Estimates for ideal, clean interfaces

Within ML-r2SCAN+rVV10, YSi(010) on a Mo$_3$B$_2$(201) substrate is found to have a W$_{sep}$ of 2.7 J/m^2.
LiTl(100) on a CuAu(110) substrate was studied in ML-r2SCAN+rVV10, where its W$_{sep}$ equals 2 J/m^2.
Within ML-r2SCAN+rVV10, Ag$_3$Sn(100) on a tetragonal HfO$_2$(101) substrate (remark: this method failed a lab check: work of separation) is found to have a W$_{sep}$ of 0.7 J/m^2.
Within ML-r2SCAN+rVV10, Pt$_2$Ge$_3$(100) on a Ni$_3$C(10-14) substrate is found to have a W$_{sep}$ of 3.8 J/m^2.
YPt$_3$(100) on a SiC$_2$N$_4$(100) substrate was studied in ML-r2SCAN+rVV10 (remark: this method failed a lab check: work of separation), where its W$_{sep}$ equals 1.8 J/m^2.
Within ML-r2SCAN+rVV10, MgB$_2$(10-11) on a RbLaSe$_2$(0001) substrate (remark: this method failed a lab check: work of separation) is found to have a W$_{sep}$ of 0.3 J/m^2.
Within ML-r2SCAN+rVV10, La$_{10}$Si$_8$O$_3$(10-10) on a GaF$_3$(01-12) substrate (remark: this method failed a lab check: work of separation) is found to have a W$_{sep}$ of 1.7 J/m^2.
TaP(103) on an IrF$_3$(10-14) substrate was studied in ML-r2SCAN+rVV10 (remark: this method failed a lab check: work of separation), where its W$_{sep}$ equals 2.6 J/m^2.